Sm₂Ag₆Te₃Se₃ (space group P1), samarium antisite on the tellurium site by ML-r2SCAN with HSE06 band edges (remark: further charges may be stable; 4f levels left out) => transition level above valence band (+1/0) 0.9 eV
CePaSe₃S (space group I4₁/amd), cerium self-interstitial by ML-HSE06 (remark: further charges may be stable) => transition level above valence band (+1/0) 1.5 eV
C7H9CoNO7 (space group P-1), C on H's site by ML-r2SCAN with HSE06 band edges (remark: further charges may be stable) => transition level above valence band (+1/0) 1.7 eV
Na₆NBr₃ (space group Ibca), sodium self-interstitial by ML-HSE06 (remark: further charges may be stable) => transition level above valence band (+1/0) 2.3 eV
BaSr₃O₄ (space group Cmmm), samarium at the barium position by ML-DD-RSH-CAM (remark: further charges may be stable; 4f levels left out) => transition level above valence band (+1/0) 5.5 eV
cation-ordered rocksalt lithium orthoniobate, aluminum at the lithium position by ML-r2SCAN with HSE06 band edges (remark: further charges may be stable) => transition level above valence band (+1/0) 4.6 eV
CASN (space group P2₁), nitrogen self-interstitial by ML-HSE06 (remark: further charges may be stable) => transition level above valence band (+1/0) 1.3 eV
Li₂Mo₆O₁₃ (space group C2/m), oxygen self-interstitial by ML-r2SCAN with HSE06 band edges (remark: further charges may be stable) => transition level above valence band (+1/0) 0.8 eV
In₄AsP₃ (space group P-43m), sulfur at the phosphorus position by ML-r2SCAN+rVV10 with HSE06 band edges (remark: further charges may be stable) => transition level above valence band (+1/0) 1.1 eV
Zn₄Te₃S (space group Pmn2₁), tellurium self-interstitial by ML-HSE06 (remark: further charges may be stable) => transition level above valence band (+1/0) 0.4 eV
Ca₂LaTaO₆ (space group Pc), lanthanum antisite on the calcium site by ML-HSE06 (remark: further charges may be stable) => transition level above valence band (+1/0) 5.1 eV
dicalcium silicide (space group Pnma), lithium at an interstitial site by ML-HSE06 (remark: further charges may be stable) => transition level above valence band (+1/0) 0.7 eV
CrSiS₃ (space group R-3), chromium self-interstitial by ML-r2SCAN+rVV10 with HSE06 band edges (remark: further charges may be stable) => transition level above valence band (+1/0) 1.8 eV
Cu2Al2SeS3 (space group C2), Cr on Cu's site by ML-DD-RSH-CAM (remark: further charges may be stable) => transition level above valence band (+1/0) 1.8 eV
P2O3 (space group P-1), P on O's site by ML-r2SCAN+rVV10 with HSE06 band edges (remark: further charges may be stable) => transition level above valence band (+1/0) 1.0 eV
Y₂TiO₅ (space group Pnma), niobium at the titanium position by ML-r2SCAN with HSE06 band edges (remark: further charges may be stable) => transition level above valence band (+1/0) 4.2 eV
RuPSe (space group P2₁/c), bromine at the selenium position by ML-HSE06 (remark: further charges may be stable) => transition level above valence band (+1/0) 0.4 eV
La₃Sm₃S₄N₂O₂ (space group C2/m), lanthanum-site vacancy by ML-r2SCAN with HSE06 band edges (remark: further charges may be stable; 4f levels left out) => transition level above valence band (+1/0) 1.0 eV
magnesium diselenite (space group Pbcn), lutetium at an interstitial site by ML-HSE06 (remark: further charges may be stable) => transition level above valence band (+1/0) 2.6 eV
HgCdTe₂ (space group Pmn2₁), hydrogen at an interstitial site by ML-HSE06 (remark: further charges may be stable) => transition level above valence band (+1/0) 0.7 eV
Cu₃Sc₂(SeO₃)₆ (space group P2₁/c), oxygen antisite on the scandium site by ML-HSE06 (remark: further charges may be stable) => transition level above valence band (+1/0) 0.8 eV
CuInW₂O₈ (space group C2/c), fluorine at the oxygen position by ML-HSE06 (remark: further charges may be stable) => transition level above valence band (+1/0) 1.1 eV
SmV2O6(IO3) (space group Pbcm), O vacancy by ML-HSE06 (remark: further charges may be stable; 4f levels left out) => transition level above valence band (+1/0) 2.1 eV
indium gallium zinc oxide (space group R3m), lead at the indium position by ML-r2SCAN with HSE06 band edges (remark: further charges may be stable) => transition level above valence band (+1/0) 2.7 eV